These calculated values have been blurred a little, so none is exact

Formula  Space group  Case  Theory  Remark  Result
rock-salt tantalum carbide  Fm-3m, cubic  V_{C}-mediated N_{C} diffusion  approximate r2SCAN  -  barrier to long-range migration in three dimensions 3.93 eV
α-Al2O3  R-3c  Y on Al's site next to a vacancy of Al  approximate HSE06  Y_Al–v_Al can rearrange into a lower defect; v_Al can rearrange into a lower defect  pair binding energy (positive if bound) for neutral defects 1.05 eV
cuprite cuprous oxide  Pn-3m, cubic  Si hopping between interstitial positions, charge state 0  approximate r2SCAN  The search reached its limit of time before it had tried every likely hop, so a lower path is likelier than usual; The lowest form's or the saddle's largest moves, in the smaller cell and then in HSE06, add up to over 0.8 Å, so HSE06's value is less sure  barrier to long-range migration in three dimensions 2.58 eV
monoclinic zirconia  P21/c, monoclinic  pair made of Mg incorporated on the Zr sublattice and Ti incorporated on the Zr sublattice  approximate HSE06  -  pair binding energy (positive if bound) for neutral defects 0.11 eV
fluorite-type calcium fluoride  Fm-3m, cubic  O hopping between interstitial positions, charge state -2  approximate r2SCAN  In r2SCAN a form with the displaced host atom further from the guest, or the host further rearranged, lies up to 0.1 eV below the lowest compact form  barrier to long-range migration in three dimensions 1.15 eV
monoclinic hafnium oxide  -  pair made of Ca incorporated on the Hf sublattice and Ta incorporated on the Hf sublattice  approximate HSE06  -  ε(3-/2-) − Ev 5.69 eV
bromellite (beryllium oxide)  -  pair made of B incorporated on the Be sublattice and F incorporated on the O sublattice  approximate HSE06  B_Be–F_O can rearrange into a lower defect  pair binding energy (positive if bound) for B_{Be}⁺ + F_{O}⁺ -> (B_{Be}-F_{O})²⁺ -0.94 eV
β-gallium oxide  C2/m, monoclinic  W hopping between interstitial positions, charge state +6  approximate HSE06  r2SCAN's barrier changed by +0.30 eV from the smaller supercell to the larger, so it may not be converged in the cell's size; The r2SCAN search in 90 sites also met a path whose top is at only about 1.7 eV  migration energy (Em) parallel to [0 1 0] 2.22 eV
alpha-quartz silica  -  pair made of Mg incorporated on the Si sublattice and interstitial Cu  approximate HSE06  Mg_Si–Cu_i(0) can rearrange into a lower defect; Mg_Si–Cu_i can rearrange into a lower defect; the host may rearrange around Mg_Si(0)  pair binding energy (positive if bound) for neutral defects 8.37 eV
ceria (CeO2)  -  pair made of Sc incorporated on the Ce sublattice and the O vacancy  approximate HSE06  a lower state of Sc_Ce–v_O(0) may be missing  ε(0/+) − Ev 3.39 eV
c-indium oxide  -  pair made of C incorporated on the O sublattice and F incorporated on the O sublattice  approximate HSE06  -  pair binding energy (positive if bound) for C_{O}²⁺ + F_{O}⁺ + 4 e⁻ -> (C_{O}-F_{O})⁻ 0.03 eV
HfZrO4  Pc  Ga on Hf's site next to interstitial H, an ordered alloy  approximate HSE06  -  pair binding energy (positive if bound) for Ga_{Hf}⁻ + H_{i}⁺ -> (Ga_{Hf}-H_{i})⁰ 0.72 eV